These calculated values have been blurred a little, so none is exact

Compound & Symmetry & System & Theory & Result \\
\hline
alpha-Al2O3 & R-3c & Si on Al's site & approximate HSE06 & ε(+1/-1) above the valence band maximum 6.88 eV \\
monoclinic HfO2 & - & C on O's site next to Y on Hf's site & approximate HSE06 & +2/0 level relative to the VBM 2.95 eV \\
Hf0.5Zr0.5O2 in hafnia's polar orthorhombic form, with Hf and Zr in alternate (001) planes & - & Al on Zr's site next to Ta on Hf's site & approximate HSE06 & location of ε(0/-1) above the valence band edge 4.67 eV \\